# ML estimates for real and hypothetical materials (not first-principles results)

| crystal | space group | functional | formation energy [eV/atom] |
|---|---|---|---|
| Nd5Ru2O12 (neodymium ruthenium oxide) | C2/m | ML-rev-vdW-DF2 | -2.79 |
| Si8H11ClN4S | P1 | ML-r²SCAN+rVV10 | -0.39 |